Estimated by a model fitted to DFT

Task: estimate the ML-HSE06 hybrid DFT result for a substitutional Hf impurity at the Zr site neighboring Fe in an interstitial position in monoclinic ZrO2 (space group P21/c) (remark: shallow levels aren't counted).
Answer: acceptor ionization energy (0/-) 5.02 eV

Task: estimate the estimated HSE06 hybrid DFT result for a substitutional Nb impurity at the Si site neighboring a substitutional Y impurity at the Si site in zircon-type HfSiO4.
Answer: pairing energy (energy cost of separating the pair) for neutral pair from neutral constituents 4.04 eV

Q: What does ML-HSE06 hybrid DFT give for Cl in an interstitial position neighboring Fe in an interstitial position in cubic diamond (C)?
A: The pairing energy (energy cost of separating the pair) for (Cl_i-Fe_i) (q = +2) from Cl_i (q = +1) + Fe_i (q = +1) is 0.21 eV.

Q: What does ML-HSE06 hybrid DFT give for S on N's site next to Zn on Si's site in Si2N2O (space group Cmc21) (remark: shallow levels aren't counted)?
A: The acceptor ionization energy (0/-) is 1.43 eV.

Q: What does estimated HSE06 hybrid DFT give for a substitutional Ca impurity at the Al site neighboring a substitutional Si impurity at the Al site in θ-Al2O3 (space group C2/m)?
A: The pairing energy (energy cost of separating the pair) for (Ca_Al-Si_Al) (q = +1) from Ca_Al (q = 0) + Si_Al (q = +1) is 0.29 eV.

Q: What does estimated HSE06 hybrid DFT give for a substitutional B impurity at the Hf site neighboring K in an interstitial position in HfO2 (space group Pca21)?
A: The pairing energy (energy cost of separating the pair) for (B_Hf-K_i) (q = -2) from B_Hf (q = -3) + K_i (q = +1) is 1.82 eV.

Task: estimate the estimated HSE06 hybrid DFT result for a substitutional As impurity at the O site neighboring the O vacancy in quartz (SiO2) (space group P3221) (remark: shallow levels aren't counted).
Answer: (2+/+) double donor level above the valence band 1.35 eV

Q: What does surrogate HSE06 hybrid DFT give for a substitutional Ge impurity at the C site neighboring a substitutional Pt impurity at the C site in beta-SiC?
A: The pairing energy (energy cost of separating the pair) for Fermi level at the valence band maximum is -0.14 eV.